Approximate values: calculated results with some random noise added.

Within approximate r²SCAN, the metastable transition level above valence band (+4/+3) for La incorporated on the Hf sublattice adjacent to S incorporated on the O sublattice in monoclinic hafnium oxide (P21/c, #14) (remark: the host may rearrange around La_Hf–S_O(+3); a level of La_Hf–S_O may be missing) comes to 0.07 eV.
Approximate r2SCAN with HSE06 band edges puts the hole barrier for Mo3Ta deposited on amorphous ZrO2 (remark: a learned potential made the glass; doubtful) at 4.3 eV.
The predicted valence offset (film less substrate) for Ca2SnO4 (101) [Pbam] on Ca3AsN (100) [Pnma], using approximate r2SCAN+rVV10 with HSE06 band edges, is -4.11 eV.
In approximate r²SCAN, the transition level above valence band (0/-1) associated with Be incorporated on the Al sublattice adjacent to Ga incorporated on the Al sublattice in aluminum nitride (AlN) is about 0.17 eV.
